Estimated by a model fitted to DFT

Ge, vanadium substitutional next to an O interstitial defect; ML-estimated HSE06; E_b for (vanadium_Ge–O_i)^{+1} from vanadium_Ge^{+1} + O_i^{0} (energy cost of separating the pair) 0.65 eV
α-Al2O3 (R-3c), Cu on Al's site next to P on O's site; ML-HSE06; E_b for neutral defects (energy cost of separating the pair) 3.27 eV
rutile GeO2 (P4_2/mnm), (F_O + Ta_Ge) complex; ML-estimated HSE06; E_b for neutral defects (energy cost of separating the pair) -0.28 eV
GaAs, (C_Ga + Zr_Ga) complex; estimated HSE06; E_b for Fermi level at the conduction band minimum (energy cost of separating the pair) 0.71 eV
alpha-quartz SiO2 (P3221), C on Si's site next to interstitial vanadium (V, which isn't a vacancy); ML-estimated HSE06; E_b for (C_Si–vanadium_i)^{+1} from C_Si^{0} + vanadium_i^{+1} (energy cost of separating the pair) 1.3 eV
GaSb, (W_Ga + F_i) complex; ML-estimated HSE06; E_b for (W_Ga–F_i)^{0} from W_Ga^{+1} + F_i^{-1} (energy cost of separating the pair) 0.47 eV
HfO2 (Pca21), W on Hf's site next to a vacancy of O; surrogate HSE06 (remark: shallow levels aren't counted); (-2/-3) defect level below the bottom of the conduction band 1.05 eV
ordered Hf0.5Zr0.5O2 (Pc), (Si_Hf + C_i) complex, long-range-ordered alloy; surrogate HSE06 (remark: shallow levels aren't counted); (+4/+2) defect level above the top of the valence band 2.91 eV
GaN, (F_N + N_i) complex; ML-estimated HSE06 (remark: shallow levels aren't counted); (+1/-1) defect level above the top of the valence band 3.08 eV
LaAlO3 (R-3c), H migration by the interstitial mechanism, rhombohedral, charge +1; surrogate r2SCAN; migration barrier 0.81 eV
4H-SiC (P63mc), Bi on C's site next to Si on C's site; ML-HSE06 (remark: shallow levels aren't counted); (+2/+1) defect level above the top of the valence band 0.47 eV
Si, (Co_i + O_i) complex; surrogate HSE06; E_b for (Co_i–O_i)^{0} from Co_i^{0} + O_i^{0} (energy cost of separating the pair) 0.39 eV
bixbyite In2O3 (Ia-3), (Mn_In + Zn_In) complex; ML-estimated HSE06; E_b for neutral defects (energy cost of separating the pair) 1.24 eV
ZnO, (V_O + C_i) complex; ML-predicted HSE06; E_b for (V_O–C_i)^{+4} from V_O^{+2} + C_i^{+2} (energy cost of separating the pair) -1.33 eV
C (Fd-3m), Ga on C's site next to interstitial O; estimated HSE06 (remark: shallow levels aren't counted); (0/-1) defect level above the top of the valence band 2.07 eV
monoclinic ZrO2 (P2_1/c), (Cu_Zr + H_i) complex; ML-estimated HSE06 (remark: shallow levels aren't counted); (+2/+1) defect level above the top of the valence band 0.22 eV